Crystal  Symmetry  Theory  Remark  Estimated bandgap energy [eV]
monoclinic Zr₃SiGe₄O₄  No. 5  ML-DFT-r2SCAN  -  0.0
monoclinic Ho₉Al₁₂NiSn₄Pt  No. 12  ML-DFT-r2SCAN  4f levels left out  0.0
orthorhombic Ca₄Au₃Zn  No. 25  ML-DFT-r2SCAN  -  0.0
orthorhombic Rb₂LiVSe₄  No. 70  ML-r2SCAN+rVV10  -  1.4
MgSi2B12  C2/m  ML-DFT-r2SCAN  -  1.9
monoclinic C₁₀H₁₄P₂O₆Mo₂  No. 14  ML-r2SCAN+rVV10  -  3.0
tetragonal Mn₂Ir₉Ga  No. 123  ML-DFT-r2SCAN  -  0.0
monoclinic Ca₂ScZrAs₄  No. 10  ML-DFT-r2SCAN  -  0.0
monoclinic Ba₂Zn₃Cu₁₂Rh₆  No. 11  ML-DFT-r2SCAN  -  0.0
tetragonal Sr₂MgAu₃Bi₄  No. 115  ML-r2SCAN+rVV10  -  0.0
Pt5P2  C2/c  ML-DFT-r2SCAN  -  0.0
rhombohedral Sr₂La₄CuNi  No. 160  ML-DFT-r2SCAN  -  0.0